β-AlGaO₃/β-AlInₓGa₁₋ₓO₃ (x = 0.5) grown on β-Al₀.₅Ga₁.₅O₃(001) | an ML model of a dielectric-dependent hybrid + spin-orbit coupling (remark: this method failed a lab check) | valence band lineup (first layer measured from the second layer): -0.3 eV
NaNbO₃/AgTaO₃ grown on SrTiO₃(001) | an ML model of a dielectric-dependent hybrid + spin-orbit coupling (remark: this method failed a lab check) | valence band lineup (first layer measured from the second layer): -0.7 eV
CaSnO₃/LaAlₓSc₁₋ₓO₃ (x = 0.25) grown on CaZr₀.₅Hf₀.₅O₃(001) | an ML model of a dielectric-dependent hybrid + spin-orbit coupling (remark: this method failed a lab check) | valence band lineup (first layer measured from the second layer): -0.8 eV
BaSnO₃/SrZrₓTi₁₋ₓO₃ (x = 0.25) grown on SrHf₀.₇₅Sn₀.₂₅O₃(001) | an ML model of a dielectric-dependent hybrid + spin-orbit coupling (remark: this method failed a lab check) | valence band lineup (first layer measured from the second layer): -0.7 eV
BaSnₓTi₁₋ₓO₃ (x = 0.25)/Ba₀.₅Ca₀.₅Sn₀.₇₅Ti₀.₂₅O₃ grown on PbZr₀.₅Ge₀.₅O₃(001) | an ML model of a dielectric-dependent hybrid + spin-orbit coupling (remark: this method failed a lab check) | valence band lineup (first layer measured from the second layer): 0.5 eV
YAlₓSc₁₋ₓO₃ (x = 0.5)/AgTaO₃ grown on LaInO₃(001) | an ML model of a dielectric-dependent hybrid + spin-orbit coupling (remark: this method failed a lab check) | valence band lineup (first layer measured from the second layer): -0.6 eV
YScO3/PbTiO3 on SrTiO3(001) | an ML model of a dielectric-dependent hybrid + spin-orbit coupling (remark: this method failed a lab check) | valence band lineup (first layer measured from the second layer): -1.2 eV
PbSnO₃/LaScO₃ grown on KTa₀.₂₅Nb₀.₇₅O₃(001) | an ML model of a dielectric-dependent hybrid + spin-orbit coupling (remark: this method failed a lab check) | valence band lineup (first layer measured from the second layer): 0.5 eV